Machine-learning estimates, not calculations

Within ML-predicted r2SCAN, Ti diffusing interstitially in diamond-cubic C (charge state +1) is found to have a migration barrier of 1.9 eV.
Mn diffusing interstitially in zinc-blende ZnSe (charge state +1) was studied in estimated HSE06, where its migration barrier equals 0.47 eV.
Cr migration by the interstitial mechanism in YF3 (Pnma) (orthorhombic, charge +1) was studied in surrogate HSE06, where its migration barrier equals 1.22 eV.
Within ML-r2SCAN, As migration by the interstitial mechanism in SiC (F-43m) (3C, charge +3) is found to have a migration barrier of 3.49 eV.
K migration by the vacancy mechanism in TiSi2 (Fddd) (C54, on Ti's site, paired with a vacancy of Ti) was studied in ML-r2SCAN, where its migration barrier equals 3.57 eV.
Within surrogate HSE06, I migration by the interstitial mechanism in Y3Al5O12 (Ia-3d) (garnet, charge -1) is found to have a migration barrier of 1.05 eV.
Within surrogate r2SCAN, C diffusing interstitially in rutile SnO$_{2}$ (charge state -2) is found to have a migration barrier of 1.53 eV.
Within surrogate r2SCAN, Pd diffusing interstitially in fluorite-type CaF$_{2}$ (charge state 0) is found to have a migration barrier of 0.87 eV.
Within estimated r2SCAN, Pd diffusing interstitially in hexagonal La$_{2}$O$_{3}$ (charge state 0) is found to have a migration barrier of 0.59 eV.
B migration by the interstitial mechanism in Si (Fd-3m) (diamond-cubic, charge 0) was studied in ML-predicted r2SCAN, where its migration barrier equals 0.78 eV.
Within ML-r2SCAN, Zr migration by the vacancy mechanism in BeO (P63mc) (wurtzite, on Be's site, paired with a vacancy of Be, charge 0) is found to have a migration barrier of 2.47 eV.
Within estimated r2SCAN, I diffusing interstitially in rutile GeO$_{2}$ (charge state -1) is found to have a migration barrier of 0.71 eV.